Mg2BN2Cl (I-4)
functional: ML-r2SCAN shifted to the HSE06 gap
estimated optical absorption onset relative to Eg: 0.688 eV

Li3Tm(BO3)2 (P21/c)
functional: ML-r2SCAN shifted to the HSE06 gap
remark: 4f levels left out
estimated optical absorption onset relative to Eg: 0.575 eV